Machine-learning estimates, not calculations

ML-HSE06 gives an In(Ga)-Niᵢ pair in α-GaN (remark: shallow levels aren't counted) a (2+/+) thermodynamic transition level above the valence band edge of 0.81 eV.

ML-predicted HSE06 predicts that Ca on Hf's site next to Sc on Hf's site in HfZrO4 (space group Pc) (an ordered alloy) (remark: shallow levels aren't counted) has a (+/0) thermodynamic transition level above the valence band edge of 0.7 eV.

ML-predicted HSE06 predicts that a Ge(Si)-Sc(Si) pair in Si-I (remark: shallow levels aren't counted) has a (+/0) thermodynamic transition level above the valence band edge of 0.09 eV.

surrogate HSE06 predicts that a Fᵢ-Nᵢ pair in 4H-SiC (space group P6₃mc) (remark: shallow levels aren't counted) has a (-/2-) thermodynamic transition level above the valence band edge of 2.37 eV.

ML-HSE06 gives Ni on Hf's site next to W on Hf's site in monoclinic HfO2 (space group P21/c) (remark: shallow levels aren't counted) a (3-/4-) thermodynamic transition level above the valence band edge of 5.38 eV.

estimated HSE06 gives a Mg(Sn)-Si(Sn) pair in rutile SnO₂ (remark: shallow levels aren't counted) a (0/-) thermodynamic transition level above the valence band edge of 1.15 eV.

surrogate HSE06 gives Zn on Al's site next to Zn on Al's site in wurtzite AlN (space group P63mc) (remark: shallow levels aren't counted) a (-/2-) thermodynamic transition level above the valence band edge of 1.76 eV.

estimated HSE06 predicts that Ca on Zn's site next to Cd on Zn's site in wurtzite ZnO (space group P63mc) (remark: shallow levels aren't counted) has a (+/0) thermodynamic transition level above the valence band edge of 0.34 eV.

ML-HSE06 predicts that a F(O)-Sb(Sc) pair in bixbyite Sc₂O₃ (remark: shallow levels aren't counted) has a (+/-) thermodynamic transition level above the valence band edge of 4.69 eV.

ML-estimated HSE06 gives F on Ge's site next to interstitial O in zinc-blende SiGe (space group F-43m) (an ordered alloy) (remark: shallow levels aren't counted) a (+/0) thermodynamic transition level above the valence band edge of 0.74 eV.

surrogate HSE06 gives F on As's site next to O on As's site in zinc-blende GaAs (space group F-43m) (remark: shallow levels aren't counted) a (+/-) thermodynamic transition level above the valence band edge of 1.05 eV.

ML-predicted HSE06 predicts that a Be(Ti)-La(Ti) pair in anatase (TiO₂) (remark: shallow levels aren't counted) has a (0/-) thermodynamic transition level above the valence band edge of 1.18 eV.

estimated HSE06 gives a Fe(Si)-Feᵢ pair in quartz (SiO₂) (space group P3₂21) (remark: shallow levels aren't counted) a (-/2-) thermodynamic transition level above the valence band edge of 7.7 eV.

ML-estimated HSE06 predicts that a Sn(Mo)-Zn(Mo) pair in molybdenite (MoS₂) (space group P6₃/mmc) (remark: shallow levels aren't counted) has a (2-/3-) thermodynamic transition level above the valence band edge of 1.25 eV.

surrogate HSE06 gives Zr on Si's site next to interstitial vanadium (V, which isn't a vacancy) in β-Si3N4 (space group P63/m) (remark: shallow levels aren't counted) a (2-/3-) thermodynamic transition level above the valence band edge of 5.65 eV.

ML-HSE06 predicts that an In(Al)-P(Al) pair in sapphire (Al₂O₃) (remark: shallow levels aren't counted) has a (2-/4-) thermodynamic transition level above the valence band edge of 7.31 eV.

estimated HSE06 gives a Cl(O)-Sr(Y) pair in cubic Y₂O₃ (space group Ia-3) (remark: shallow levels aren't counted) a (2+/+) thermodynamic transition level above the valence band edge of 0.52 eV.

ML-predicted HSE06 predicts that a Na(B)-Oᵢ pair in cubic BAs (space group F-43m) (remark: shallow levels aren't counted) has a (0/-) thermodynamic transition level above the valence band edge of 0.89 eV.

estimated HSE06 gives a Li(Zn)-Kᵢ pair in ZnGaInO₄ (space group P2/m) (alloy with ordered site occupancy) (remark: shallow levels aren't counted) a (+/0) thermodynamic transition level above the valence band edge of 0.23 eV.

ML-estimated HSE06 predicts that a Mn(Al)-Si(Al) pair in rhombohedral AlLaO₃ (space group R-3c) (remark: shallow levels aren't counted) has a (+/0) thermodynamic transition level above the valence band edge of 2.55 eV.

ML-predicted HSE06 gives a Br(N)-In(B) pair in hexagonal BN (remark: shallow levels aren't counted) a (-/2-) thermodynamic transition level above the valence band edge of 5.47 eV.

ML-predicted HSE06 gives a Cd(Sr)-Na(Sr) pair in tetragonal TiSrO₃ (remark: shallow levels aren't counted) a (0/-) thermodynamic transition level above the valence band edge of 0.45 eV.

ML-estimated HSE06 gives a Ba(Zr)-Hᵢ pair in m-ZrO₂ (remark: shallow levels aren't counted) a (+/-) thermodynamic transition level above the valence band edge of 1.44 eV.

estimated HSE06 predicts that a F(O)-Mnᵢ pair in beta-Ga₂O₃ (space group C2/m) (remark: shallow levels aren't counted) has a (3+/2+) thermodynamic transition level above the valence band edge of 2.21 eV.